Approximate values from a learned model (not calculations):

| formula | space group | method | E_CB2 − E_CB1 [eV] |
|---|---|---|---|
| C4H4BeN6S4 | No. 119 | ML-r2SCAN+rVV10 | 0.02 |
| CaSm2ZrO6 | P21/c | ML-DFT (r2SCAN) | 0.06 |
| Tb2SiO5 | No. 2 | ML-DFT (r2SCAN) | 0.35 |
| Rb2Ce2Te5 | No. 64 | ML-r2SCAN+rVV10 | 0.00 |
| Sc3Ga5GeO14 | P3 | ML-DFT (r2SCAN) | 0.90 |
| K2NaGaF6 | No. 225 | ML-DFT (r2SCAN) | 3.29 |
| TiAs2S6 | No. 43 | ML-r2SCAN+rVV10 | 0.01 |
| BeZn2P2 | No. 164 | ML-DFT (r2SCAN) | 1.31 |
| K2TcH9 | No. 189 | ML-DFT (r2SCAN) | 0.01 |
| ordered Cs0.625Rb0.25Li0.125Cl | No. 15 | ML-r2SCAN+rVV10 | 0.69 |
| PtScO(NbO4) | No. 15 | ML-DFT (r2SCAN) | 0.43 |
| Li6NICl2 | No. 12 | ML-DFT (r2SCAN) | 1.18 |
| Cs3K3NbVS8 | No. 15 | ML-r2SCAN+rVV10 | 0.01 |
| Ca3Hf2SiN6 | No. 12 | ML-DFT (r2SCAN) | 1.59 |
| KRb2F3 | No. 71 | ML-DFT (r2SCAN) | 2.31 |
| NaLa(CO3)2 | No. 26 | ML-DFT (r2SCAN) | 0.00 |
| Fr2Ga7Te15 | Cmcm | ML-r2SCAN+rVV10 | 0.00 |
| MoO(As2O7) | No. 12 | ML-r2SCAN+rVV10 | 0.48 |
| SrGa2TiO6 | No. 15 | ML-DFT (r2SCAN) | 0.45 |
| H22C24S5N2 | No. 82 | ML-r2SCAN+rVV10 | 0.05 |
| CaGa25SnAs27 | No. 5 | ML-DFT (r2SCAN) | 0.41 |
| Rb2AgAsS4 | No. 121 | ML-DFT (r2SCAN) | 2.04 |
| BaSrIn2Se5 | No. 36 | ML-r2SCAN+rVV10 | 0.50 |
| Tl2CW3O12 | No. 5 | ML-DFT (r2SCAN) | 0.12 |
| Na2CuPaO6 | No. 12 | ML-DFT (r2SCAN) | 0.84 |
| KZn7Pd7NbF48 | No. 1 | ML-DFT (r2SCAN) | 0.08 |
| ordered ZnIn0.5Al1.5Se4 | No. 166 | ML-r2SCAN+rVV10 | 0.30 |
| LiScB2O5 | No. 14 | ML-DFT (r2SCAN) | 0.01 |
| ZrNCl | No. 139 | ML-r2SCAN+rVV10 | 0.91 |
| MgBeO2 | No. 29 | ML-DFT (r2SCAN) | 2.31 |
| RbCu2F3 | No. 63 | ML-DFT (r2SCAN) | 1.42 |
| AlP2S6 | No. 43 | ML-r2SCAN+rVV10 | 0.04 |